These calculated values have been blurred a little, so none is exact.

For the transition level above valence band (+6/+1) for P on N's site next to Sc on Ga's site in wurtzite GaN (P63mc) (remark: P_N–Sc_Ga(+6) can rearrange into a lower defect; P_N–Sc_Ga(+6) may not be converged), the approximate HSE06 hybrid DFT value is about 0.2 eV.
The approximate r2SCAN meta-GGA result for the transition level above valence band (+3/+2) of a pair made of a Ga atom occupying an In lattice site and a Mo atom occupying an In lattice site in bixbyite indium(III) oxide is 0.66 eV.
Modelling a pair made of a Ge atom occupying a Si lattice site and a vacancy on the Si sublattice in 4H-silicon carbide (P6$_{3}$mc, hexagonal) (remark: Ge_Si–v_Si can rearrange into a lower defect) with approximate r2SCAN meta-GGA, one finds that the transition level above valence band (-1/-2) is 2.1 eV.
As for a pair made of P at a substitutional site and Sb at a substitutional site in diamond-cubic germanium, the transition level above valence band (+2/0) with approximate HSE06 hybrid DFT comes out at 0.34 eV.
For a pair made of a vacancy on the C sublattice and a vacancy on the C sublattice in 4H-silicon carbide (P6$_{3}$mc, hexagonal), we find the approximate HSE06 hybrid DFT transition level above valence band (-1/-2) to be 2.81 eV.
System: a pair made of a N atom occupying an O lattice site and a Sc atom occupying a Hf lattice site in HfZrO$_{4}$ (HZO) (Pc, monoclinic, modeled as an ordered alloy); functional: approximate PBE0; transition level above valence band (+2/+1): about 2.4 eV.
We consider a pair made of an O interstitial and an O interstitial in alpha-aluminum oxide (R$\bar{3}$c, rhombohedral), for which the approximate PBE0 transition level above valence band (+2/+1) is 1.27 eV.
The approximate PBE0 data give the transition level above valence band (0/-1) for an Y atom occupying a Hf lattice site in polar orthorhombic hafnia (Pca2$_{1}$, orthorhombic) as 1.0 eV.
For a pair made of a Mg atom occupying a Si lattice site and a F interstitial in α-quartz silicon dioxide (remark: Mg_Si–F_i(+2) can rearrange into a lower defect; the host may rearrange around Mg_Si–F_i(+2); Mg_Si–F_i(+1) can rearrange into a lower defect; the host may rearrange around Mg_Si–F_i(+1); Mg_Si–F_i can rearrange into a lower defect), approximate PBE0 gives the transition level above valence band (+2/+1) as 0.71 eV.
Applied to a pair made of a Mg atom occupying a B lattice site and a H interstitial in cubic boron nitride, approximate r2SCAN meta-GGA gives the transition level above valence band (0/-2) as 4.36 eV.
Property: transition level above valence band (+2/+1); system: a pair made of a N atom occupying an O lattice site and a vacancy on the O sublattice in InGaZnO$_{4}$ (IGZO) (P2/m, monoclinic, modeled as an ordered alloy); approximate HSE06 hybrid DFT value: about 1.07 eV.
